Surrogate-model predictions

| crystal | theory | remark | work of interfacial separation [J/m^2] |
|---|---|---|---|
| cubic diiridium phosphide (110) deposited on tungsten(100) [Im-3m] | surrogate r2SCAN+rVV10 | - | 5.15 |
| tetragonal TaMoN(001) deposited on cubic cesium hexafluorogermanate (110) | surrogate r2SCAN+rVV10 | this method failed a lab check: work of separation | 0.7 |
| cubic thorium(100) deposited on rhombohedral diyttrium carbide (10-14) | surrogate r2SCAN+rVV10 | - | 2.03 |
| Im-3m Na(110) on R32 Ni3S2(21-31) | surrogate r2SCAN+rVV10 | - | 1.47 |